Predictions of a model fitted to DFT for materials that may not exist.

According to ML-r²SCAN, Si5Bi4SnGeTe13 (space group P1, triclinic) has a modulus of rigidity of 10.0 GPa.

At the ML-r²SCAN level, a Pt3Nb/a-HfO2 stack (remark: a learned potential made the glass; this method failed a lab check) shows a Φm,eff of 4.59 eV.

At the ML-r2SCAN+rVV10 level, AgPtSe2 (space group Fd-3m) shows a bulk modulus B0 of 102 GPa.

At the ML-r²SCAN level, MgZn2SiGe2P6 (space group P2_1/c, monoclinic) shows an isotope-pure κph at T = 300 K, averaged over directions (BTE, r2SCAN) of 15.5 W/(m K).

According to ML-r²SCAN, DyHfF7 (space group P2_1, monoclinic) has a hole mass of 18.4 mₑ.

According to ML-r2SCAN+rVV10, Hf8Mg4N11Cl7 (space group C2/c, monoclinic) has a bulk modulus B0 of 76 GPa.

According to ML-r²SCAN, Nb3La on amorphous HfSiO4 (remark: a learned potential made the glass; this method failed a lab check) has a Φm,eff of 3.71 eV.

At the ML-r²SCAN level, Ir2Si/AlGaSb2(110) shows an interface energy per unit area of 0.50 J/m^2.

At the ML-r2SCAN+rVV10 level, amorphous TiO2-ZrO2-MgO (37 mol% ZrO2 and 11 mol% MgO, balance TiO2) (remark: a learned potential made the glass) shows a ΔE_form of -3.42 eV atom⁻¹.

According to ML-r²SCAN, an AlBe/a-HfSiO4 stack (remark: a learned potential made the glass; this method failed a lab check) has a Φm,eff of 3.88 eV.

According to ML-r2SCAN and r2SCAN+rVV10, AuCl3 (space group P2_1/c, monoclinic) has a high-frequency dielectric constant ε∞ of 4.64.

According to ML-r²SCAN, the (2-1-13) facet of BaSiO3 (space group R-3, rhombohedral) has an ionisation energy of 4.71 eV.

At the ML-r²SCAN level, Y8Te3Ir12S (space group P3, trigonal) shows an intraband plasma frequency of 1.84 eV.

At the ML-r2SCAN with HSE06's shift level, amorphous B2O3-SiO2-Al2O3 (33.8 mol% B2O3 and 16.5 mol% Al2O3, balance SiO2) (remark: a learned potential made the glass; this method failed a lab check) shows an estimated Tauc band gap of 7.33 eV.

According to ML-r²SCAN, the (111) surface of Ba8As5Te (space group I-4) has a work function φ of 2.69 eV.

According to ML-r2SCAN with HSE06 band edges, Zr on Li's site in Li2TiSiO5 (space group P4/nmm) (remark: further charges may be stable) has a (+/0) defect level above the top of the valence band of 4.47 eV.

According to ML-r2SCAN+rVV10, bilayer CuI (remark: this method failed a lab check) has a separation energy per unit area of 0.255 J/m^2.

According to ML-r2SCAN with HSE06's shift, amorphous Zr77La23 oxide (remark: a learned potential made the glass; this method failed a lab check) has an estimated Tauc band gap of 5.16 eV.

According to ML-r2SCAN with HSE06 band edges, P-site Ge (Ge_{P}) in NaZnP (space group P4/nmm, tetragonal) (in the growth that favours it most) (remark: further charges may be stable) has a formation energy for EF in the middle of the band gap of 0.46 eV.

At the ML-r2SCAN+rVV10 level, a neutral Se vacancy defect (Vac_{Se}) in Tl2HgPbSe4 (space group I-42m, tetragonal) (Se-rich) shows a ΔEf of 1.12 eV.

At the ML-r²SCAN level, RhPb on diamond(111) shows an interface energy per unit area of 3.86 J/m^2.

According to ML-GGA-PBEsol, the (211) facet of Au2Mn (space group I4/mmm, tetragonal) has an E_surf of 1.39 J/m^2.

According to ML-r2SCAN+rVV10, KRb4Bi3Au4 (space group R-3m) has a hole mass of 0.68 mₑ.

At the ML-r²SCAN level, the (10-1) surface of La5YGe4 (space group P21/m) shows an E_surf of 0.85 J/m^2.